Machine-learning estimates, not calculations

ML-estimated r2SCAN+rVV10 predicts that P63/mmc Ti2GaN(10-10) on Fd-3m Si(110) (remark: this method failed a lab check: work of separation) has a work per unit area to separate the interface into two free surfaces of 1.72 J/m2. ML-estimated r2SCAN+rVV10 predicts that a Ti(0001) coating on andalusite-type Al2SiO5(001) (remark: this method failed a lab check: a work of adhesion's change between two substrates) has a reversible work per unit area to separate the interface into two free surfaces of 2.17 J/m2. ML-estimated r2SCAN+rVV10 predicts that the P2_13 CoSi(100)/Fm-3m LiBr(100) interface (remark: this method failed a lab check: work of separation) has a work per unit area to separate the interface into two free surfaces of 0.39 J/m2. ML-estimated r2SCAN+rVV10 gives Fm-3m PaN(100) on R3m GeTe(11-20) (remark: this method failed a lab check: work of separation) a work per unit area to separate the interface into two free surfaces of 1.51 J/m2. ML-estimated r2SCAN+rVV10 gives the P6_422 TaSi2(0001)/R-3m BaSiF6(11-20) interface (remark: this method failed a lab check: work of separation) a work per unit area to separate the interface into two free surfaces of 0.64 J/m2. ML-estimated r2SCAN+rVV10 predicts that the Pmmn Cu3Sn(001)/P-3m1 La2O2Se(0001) interface (remark: this method failed a lab check: work of separation) has a work per unit area to separate the interface into two free surfaces of 0.62 J/m2. ML-estimated r2SCAN+rVV10 predicts that the R-3m SrSn2As2(0001)/Fdd2 PdF4(100) interface (remark: this method failed a lab check: work of separation) has a work per unit area to separate the interface into two free surfaces of 3.09 J/m2. ML-estimated r2SCAN+rVV10 predicts that the P2_1/c Co2Al9(101)/I4/mcm Hf2Si(211) interface has a work per unit area to separate the interface into two free surfaces of 3.36 J/m2. ML-estimated r2SCAN+rVV10 predicts that a Ce(111) coating on Al-terminated 211 MAX-type V2AlC(0001) (remark: this method has passed no lab check, and failed one on pairs that react) has a reversible work per unit area to separate the interface into two free surfaces of 2.63 J/m2. ML-estimated r2SCAN+rVV10 gives Fd-3m Bi2Ru2O7(110) on R32 Ni3Se2(11-20) a work per unit area to separate the interface into two free surfaces of 2.33 J/m2. ML-estimated r2SCAN+rVV10 gives P4/mmm TiAl(110) on Cmcm CrB(111) a work per unit area to separate the interface into two free surfaces of 4.02 J/m2. ML-estimated r2SCAN+rVV10 predicts that the Pnma BaCO3(100)/P6_3/mmc Na3Sb(0001) interface has a work per unit area to separate the interface into two free surfaces of 0.75 J/m2. ML-estimated r2SCAN+rVV10 gives the Fm-3m Ag(100)/I4/mmm NbGa3(112) interface a work per unit area to separate the interface into two free surfaces of 2.09 J/m2. ML-estimated r2SCAN+rVV10 predicts that the I4/mmm Pa(101)/P6_3/mmc Zr(0001) interface has a work per unit area to separate the interface into two free surfaces of 3.43 J/m2. ML-estimated r2SCAN+rVV10 predicts that Cmcm HfSi2(010) on R-3c InF3(10-14) (remark: this method failed a lab check: work of separation) has a work per unit area to separate the interface into two free surfaces of 2.69 J/m2. ML-estimated r2SCAN+rVV10 gives Fm-3m Ir(111) on P6422 TaSi2(10-11) a work per unit area to separate the interface into two free surfaces of 4.71 J/m2. ML-estimated r2SCAN+rVV10 gives Fm-3m InTe(111) on P-3m1 Pd3P2S8(0001) (remark: this method failed a lab check: work of separation) a work per unit area to separate the interface into two free surfaces of 0.29 J/m2. ML-estimated r2SCAN+rVV10 predicts that the Cmcm ScSi(111)/Pnma LaAsTe(001) interface (remark: this method failed a lab check: work of separation) has a work per unit area to separate the interface into two free surfaces of 1.05 J/m2. ML-estimated r2SCAN+rVV10 predicts that the Fd-3m LaRu2(110)/Fm-3m CdF2(110) interface (remark: this method failed a lab check: work of separation) has a work per unit area to separate the interface into two free surfaces of 2.5 J/m2. ML-estimated r2SCAN+rVV10 gives Pm-3m YPt3(111) on Fm-3m Au(100) a work per unit area to separate the interface into two free surfaces of 2.92 J/m2. ML-estimated r2SCAN+rVV10 gives Pnma SrNbO3(101) on Fm-3m Ca(110) a work per unit area to separate the interface into two free surfaces of 1.76 J/m2. ML-estimated r2SCAN+rVV10 gives the I4/mmm VNi3(101)/P6_3mc ZnO(10-10) interface (remark: this method failed a lab check: work of separation) a work per unit area to separate the interface into two free surfaces of 3.07 J/m2. ML-estimated r2SCAN+rVV10 gives P-43m Cu3VS4(110) on P42/nmc ZrO2(100) a work per unit area to separate the interface into two free surfaces of 0.94 J/m2. ML-estimated r2SCAN+rVV10 gives the I4/mcm Pt3Ge(112)/Pm-3m KZnF3(110) interface (remark: this method failed a lab check: work of separation) a work per unit area to separate the interface into two free surfaces of 0.59 J/m2.